Surrogate-model predictions for materials that may not exist (not simulated directly)

ML-r2SCAN meta-GGA gives SrCu2GeSeS3 [P1] (remark: without LO-TO splitting) a highest zone-center phonon frequency of 387 cm⁻¹.
ML-r²SCAN+rVV10 predicts that Cs3AsTe3 [P21/m] (remark: without LO-TO splitting) has a highest zone-center phonon frequency of 206 cm⁻¹.
ML-r2SCAN meta-GGA predicts that In3AsS3 [R3m] (remark: without LO-TO splitting) has a highest zone-center phonon frequency of 325 cm⁻¹.
ML-r2SCAN meta-GGA gives full-Heusler Ru2TiGe (remark: without LO-TO splitting) a highest zone-center phonon frequency of 254 cm⁻¹.
ML-r2SCAN meta-GGA gives FeNi2Ir [I-4m2] (remark: without LO-TO splitting) a highest zone-center phonon frequency of 260 cm⁻¹.
ML-r²SCAN+U predicts that BaCr(AsO4)2 [C2/m] (remark: without LO-TO splitting) has a highest zone-center phonon frequency of 937 cm⁻¹.
ML-r2SCAN meta-GGA gives Zr4RuBi2 [I4/mcm] (remark: without LO-TO splitting) a highest zone-center phonon frequency of 252 cm⁻¹.
ML-r2SCAN meta-GGA predicts that FeN [F-43m] (remark: without LO-TO splitting) has a highest zone-center phonon frequency of 559 cm⁻¹.
ML-r2SCAN meta-GGA gives TiCu5Au6 [Immm] (remark: without LO-TO splitting) a highest zone-center phonon frequency of 222 cm⁻¹.
ML-r2SCAN meta-GGA gives Cr2Ni9Zn [P4/mmm] (remark: without LO-TO splitting) a highest zone-center phonon frequency of 311 cm⁻¹.
ML-r²SCAN+U predicts that MgMn2SnO6 [R3] (remark: without LO-TO splitting) has a highest zone-center phonon frequency of 612 cm⁻¹.
ML-r2SCAN meta-GGA gives BaNi(TeO3)2 [P-1] (remark: without LO-TO splitting) a highest zone-center phonon frequency of 778 cm⁻¹.
ML-r²SCAN+rVV10 gives ordered Sc0.8Al0.2N [I4/m] (remark: without LO-TO splitting) a highest zone-center phonon frequency of 651 cm⁻¹.
ML-r²SCANh gives NaGaO2 [I4/mcm] (remark: without LO-TO splitting) a highest zone-center phonon frequency of 767 cm⁻¹.
ML-r2SCAN meta-GGA predicts that Sn5Te6 [Cmcm] (remark: without LO-TO splitting) has a highest zone-center phonon frequency of 148 cm⁻¹.
ML-r²SCAN+rVV10 gives KTlSiSeS2 [P31c] (remark: without LO-TO splitting) a highest zone-center phonon frequency of 557 cm⁻¹.
ML-r2SCAN meta-GGA predicts that Zr17GeW4O48 [P21] (remark: without LO-TO splitting) has a highest zone-center phonon frequency of 870 cm⁻¹.
ML-r²SCAN+rVV10 gives Ba3LaAlS6 [R-3c] (remark: without LO-TO splitting) a highest zone-center phonon frequency of 352 cm⁻¹.
ML-r²SCAN+U predicts that Y7AlW8O32 [P1] (remark: without LO-TO splitting) has a highest zone-center phonon frequency of 865 cm⁻¹.
ML-r²SCAN+rVV10 predicts that Mg14Hg9GeSe11S14 [Cmc21] (remark: without LO-TO splitting) has a highest zone-center phonon frequency of 387 cm⁻¹.
ML-r²SCANh predicts that Zn4Ga5Al3O16 [R3m] (remark: without LO-TO splitting) has a highest zone-center phonon frequency of 774 cm⁻¹.
ML-r2SCAN meta-GGA predicts that BaCaV2O7 [P-1] (remark: without LO-TO splitting) has a highest zone-center phonon frequency of 948 cm⁻¹.
ML-r²SCAN+rVV10 gives ZrZnSiTe4S [P2] (remark: without LO-TO splitting) a highest zone-center phonon frequency of 500 cm⁻¹.
ML-r²SCAN+rVV10 predicts that Ba5Bi3Cl [I4/mcm] (remark: without LO-TO splitting) has a highest zone-center phonon frequency of 184 cm⁻¹.
ML-r2SCAN meta-GGA gives AlH3 [R-3c] (remark: without LO-TO splitting) a highest zone-center phonon frequency of 2039 cm⁻¹.
ML-r²SCAN+rVV10 predicts that CaCdTe2 [Pm] (remark: without LO-TO splitting) has a highest zone-center phonon frequency of 202 cm⁻¹.
ML-r²SCAN+rVV10 predicts that LiBa2BiTe [P21] (remark: without LO-TO splitting) has a highest zone-center phonon frequency of 298 cm⁻¹.
ML-r2SCAN meta-GGA gives CaP2O6 [P21/c] (remark: without LO-TO splitting) a highest zone-center phonon frequency of 1300 cm⁻¹.
ML-r²SCANh gives CuAs3O8 [Im-3] (remark: without LO-TO splitting) a highest zone-center phonon frequency of 833 cm⁻¹.
ML-r2SCAN meta-GGA predicts that W3Mn3N [Fd-3m] (remark: without LO-TO splitting) has a highest zone-center phonon frequency of 643 cm⁻¹.
ML-r²SCAN+rVV10 gives Gd6ZnF10 [R32] (remark: without LO-TO splitting) a highest zone-center phonon frequency of 372 cm⁻¹.
ML-r²SCANh gives CeV4O12 [P4/nbm] (remark: without LO-TO splitting) a highest zone-center phonon frequency of 1050 cm⁻¹.